Machine-learning estimates, not calculations

ML-estimated r²SCAN+rVV10 gives SrMg2Bi2(0001) (P-3m1) covered by GeTe(110) (Fm-3m) an interfacial work of separation of 0.59 J/m2.